Rough figures, taken from calculations and perturbed at random

formula & space group & case & method & remark & result \\
\hline
diamond cubic Si & Fd-3m & Te on Si's site next to interstitial Si & approximate HSE06 & the host may rearrange around Te_Si–Si_i(0) & binding energy (positive if they attract) (between neutral defects) 1.82 eV \\
wurtzite GaN & - & Sc substituting for Ga paired with a vacant N site & approximate HSE06 & - & fixed-charge binding energy for Sc_Ga(0) + v_N(-1) → Sc_Ga–v_N(-1) 1.07 eV \\
monoclinic HfO2 & - & first-neighbour pair formed by a single C atom replacing O and substitutional Ti on the Hf site & approximate HSE06 & - & neutral-state association energy 1.47 eV \\